Estimates for ideal, clean interfaces

{"formula": "cubic Mo3Ge(100)/tetragonal K2UO4(001) junction", "xc": "estimated r²SCAN+rVV10", "remark": "this method failed a lab check: work of separation", "work of separation W_sep [J/m²]": 1.18}
{"formula": "tetragonal LaCuOS(102)/cubic LiBr(100) junction", "xc": "estimated r²SCAN+rVV10", "work of separation W_sep [J/m²]": 0.75}
{"formula": "hexagonal close-packed Os(0001)/hexagonal AlB2(0001) junction", "xc": "estimated r²SCAN+rVV10", "work of separation W_sep [J/m²]": 4.45}
{"formula": "Cmcm ZrSi2(010) on R-3c LaCuO3(11-20)", "xc": "estimated r²SCAN+rVV10", "work of separation W_sep [J/m²]": 4.7}
{"formula": "hexagonal Ti(10-10)/orthorhombic V2B3(111) junction", "xc": "estimated r²SCAN+rVV10", "work of separation W_sep [J/m²]": 5.32}
{"formula": "Pm-3m FeNi3(111) on Pm-3m PdCu3(100)", "xc": "estimated r²SCAN+rVV10", "work of separation W_sep [J/m²]": 3.74}
{"formula": "P6/mmm LaGa2(10-11) on P63/mmc Ru(10-11)", "xc": "estimated r²SCAN+rVV10", "work of separation W_sep [J/m²]": 3.47}
{"formula": "tetragonal Zr3Si(110)/cubic MgAu(110) junction", "xc": "estimated r²SCAN+rVV10", "work of separation W_sep [J/m²]": 2.8}
{"formula": "tetragonal CuAl2(211)/tetragonal TaP(103) junction", "xc": "estimated r²SCAN+rVV10", "work of separation W_sep [J/m²]": 2.19}
{"formula": "I4/mmm Pt2Si(112) on Fm-3m Cu(110)", "xc": "estimated r²SCAN+rVV10", "work of separation W_sep [J/m²]": 2.93}
{"formula": "H-phase Ti2AlN(0001)/chalcopyrite CuInTe2(110) junction", "xc": "estimated r²SCAN+rVV10", "remark": "this method failed a lab check: work of separation", "work of separation W_sep [J/m²]": 2.62}
{"formula": "trigonal PtSe2(0001)/hexagonal Pm(0001) junction", "xc": "estimated r²SCAN+rVV10", "work of separation W_sep [J/m²]": 2.6}